Estimates, from a fitted model

For each compound: ML-estimated band gap [eV]; ML-estimated shear modulus [GPa]; ML-estimated compression modulus [GPa]
In5GeSb3Te: 0.26 21.0 47
NiTe3O8: 2.98 48.8 76
Pb4Mn2.7Pd0.3O10: 1.52 34.3 71
Sr3V4O12F2: 2.86 35.4 76
SrSn0.7Al0.3O3: 4.31 88 170
K0.04Na0.96F: 10.85 28.9 47
CsTbZnS3: 3.26 19.2 32
NdB(SbO4)2: 3.49 53 120
Na18BeAs3S15Cl5: 2.95 11.8 25
Lu0.32Ho0.68VO4: 3.67 54 140
Fe0.37Nb0.63PbO3: 1.81 51 120
SrMg2Ta2O7: 3.10 86 150
La0.4Y0.6H3 (space group Fm-3m): 2.26 48.1 73
BaIn2(V2O7)2: 2.46 29.2 55
SrAgPS4: 3.13 18.4 38
ISF: 2.45 6.0 11